A fitted model's guesses for possibly hypothetical materials

Al0.0625Ga0.9375N/In0.1875Al0.3125Ga0.5N on GaN(0001) by ML-HSE06 with spin–orbit coupling (remark: this method failed a lab check) => conduction band offset E<sub>c</sub>(In<sub>0.1875</sub>Al<sub>0.3125</sub>Ga<sub>0.5</sub>N) − E<sub>c</sub>(Al<sub>0.0625</sub>Ga<sub>0.9375</sub>N) -0.24 eV
monolayer Sb2Te3 on TiTe2 by ML-r2SCAN+rVV10 with HSE06 band edges (remark: this method failed a lab check) => electron Schottky barrier 0.39 eV
Sr<sub>3</sub>Er<sub>2</sub>O<sub>6</sub> (I4/mmm), substitutional La on the Sr site, optimal growth conditions for forming the defect by ML-r2SCAN with HSE06 band edges (remark: further charges may be stable) => defect formation energy at mid-gap -1.53 eV
largely disordered AlTa gate on amorphous ZrO<sub>2</sub>, with 7 O/nm² at the interface by ML-DFT (r2SCAN) (remark: a learned potential made the glass; this method failed a lab check) => effective work function (EWF) 3.72 eV
Sr<sub>2</sub>Bi<sub>2</sub>O<sub>2</sub>Se<sub>3</sub> (C2/m), substitutional C on the Bi site by ML-r2SCAN with HSE06 band edges (remark: further charges may be stable) => ε(-/0) − E<sub>v</sub> 0.52 eV
Ca<sub>2</sub>AlVO<sub>6</sub> (Fm-3m) by ML-DFT (r2SCAN) => electron effective mass m* 1.56 mₑ
β-Al0.5Ga1.5O3/β-Al0.5In0.25Ga1.25O3 on β-Al0.75In0.5Ga0.75O3(−201) by an ML model of a dielectric-dependent hybrid with spin–orbit coupling (remark: this method failed a lab check) => conduction band offset E<sub>c</sub>(β-Al<sub>0.5</sub>In<sub>0.25</sub>Ga<sub>1.25</sub>O<sub>3</sub>) − E<sub>c</sub>(β-Al<sub>0.5</sub>Ga<sub>1.5</sub>O<sub>3</sub>) 0.00 eV
amorphous Ga<sub>5</sub>Ge<sub>32</sub>Te<sub>49</sub>Se<sub>14</sub> (at.%) by ML-r2SCAN+D3 (remark: a learned potential made the glass) => formation energy E<sub>f</sub> -0.03 eV per atom